# Predictions of a model fitted to DFT (not first-principles results)

Calculations on Fe4Ni5Mo [P4/mmm] with ML-r2SCAN yield a vl of 6.05 km s⁻¹.
Calculations on La4Cu3In [P4/mmm] with ML-r2SCAN yield an interconnect figure of merit ρλ of 15.1 ×10⁻¹⁶ Ω m².
With ML-r2SCAN, we obtain for PbCd12Zn3S16 [I-43m] a centre of the most intense infrared absorption band of 211 cm^-1.
Calculations on Mg3Mo7O24 [R3] with ML-r²SCAN+U shifted to the HSE06 gap yield a Δn(λ → ∞) of 0.0137.
Calculations on NdBiO3 [Pnma] with ML-r²SCANh (remark: 4f levels left out) yield an estimated Eg (with SOC) of 3.40 eV.
With ML-r2SCAN, we obtain for NaRu3Ge2 [P6/mmm] a TCW of 454 K.
With ML-r²SCAN+U, we obtain for MgMnTeO6 [P-31c] an estimated V(dE_g/dV) of -1.67 eV.
With ML-r²SCAN+rVV10, we obtain for a-Ta0.53Zr0.47O2.265 (remark: a learned potential made the glass) an average coordination number of the cations of 6.13.
With ML-r2SCAN, we obtain for Fe16Mo16Ir8Pt17 [Pnn2] an interband imaginary permittivity ε″ at 3 eV of 25.2.
With ML-r²SCAN+U shifted to the HSE06 gap, we obtain for LaCrSeO6 [P-31c] a birefringence value (Δn) at λ = 589 nm of 0.075.
With ML-r2SCAN, we obtain for Ti5V5Sn6B [P-31m] an estimated Eg (with SOC) of 0.00 eV.
With ML-r2SCAN, we obtain for CaRh6GeSi3 [P-6] an interband imaginary permittivity ε″ at 1 eV of 34.1.
Calculations on a (111) slab of V3S4 [C2/m] with ML-r2SCAN yield a mean in-plane tensile surface stress of 0.81 N/m.
With ML-r2SCAN, we obtain for RhCa2Hf [I4/mmm] a spectral width of the hyperbolic regime of 0.000 eV.
Calculations on RhLaP [Pnma] with ML-r2SCAN yield a single-crystal elastic constant C12 of 83 GPa.
With ML-r²SCAN+rVV10 shifted to the HSE06 gap, we obtain for CsAcZnSe3 [Cmcm] a photon energy at which the direct absorption coefficient reaches 1 μm⁻¹ of 3.16 eV.
Calculations on Zn4Ir3 [P-1] with ML-r2SCAN yield a ρλ along the worst axis of 25.7 ×10⁻¹⁶ Ω m².
Calculations on Sr4As2Se [Fd-3m] with ML-r²SCAN+rVV10 yield a widest phononic band gap of 5 cm^-1.
With ML-r2SCAN, we obtain for Y4IrPd3 [P4/mmm] a Debye temperature θD of 245 K.
Calculations on the AlAs1−xPx (x = 0.0625)/AlxGa1−xAs (x = 0.375) heterojunction, pseudomorphic on Ge(110) with ML-HSE06 + SOC yield an estimated bandgap of AlAs0.9375P0.0625 of 1.99 eV.
Calculations on Cs10Rb2TbNiBi5 [Cm] (for T = 300 K) with ML-r2SCAN yield a κ_lat (grain size 100 nm) of 0.330 W/(m·K).
Calculations on AsPdRhO6 [P42nm] with ML-r²SCAN+U yield a density of states at the Fermi energy of 0.121 per eV per atom.
With ML-r²SCAN+rVV10 with HSE06 band edges, we obtain for P63mc GaN(11-20) grown on P63/mmc BaAgSb(10-12) a CBO (GaN relative to BaAgSb) of 0.54 eV.
Calculations on Zr4MoPt2WN12 [P4mm] with ML-r2SCAN yield an unsigned degree of spin polarisation at EF of 5.5 %.